In place of calculations or measurements, all entries below give a machine-learned model's estimate of what the named method would yield. Some random noise has been added.

[ML-predicted HSE06] The defect-defect binding energy for S at a site normally held by N and the Nb interstitial side by side in AlN (P63mc) (remark: all defects neutral) is 0.2 eV.
What does ML-predicted HSE06 give for the defect-pair binding energy of a pair of adjacent defects in bixbyite Y2O3 comprising one S atom in place of a host O atom and Co substituting for Y (remark: all defects neutral)? 1.53 eV.
With ML-predicted HSE06, the defect-defect binding energy for a complex of the Cd-on-Sr substitution and the H interstitial at nearest-neighbour separation in SrTiO3 (remark: all defects neutral) is 1.3 eV.
The value we adopt for the ML-predicted HSE06 binding energy (neutral pair relative to its separate neutral parts, positive if bound) of C at a site normally held by As with the Cl-on-As substitution as its nearest neighbour in zinc-blende GaAs is about 1.7 eV.
Turning to Cl occupying one As site next to a single Ge atom replacing Ga in In0.5Ga0.5As, with In and Ga in alternate (001) planes (the real alloy is mostly random), the ML-predicted HSE06 pair binding strength (energy by which the neutral pair lies below its separate neutral constituents) amounts to 0.5 eV.
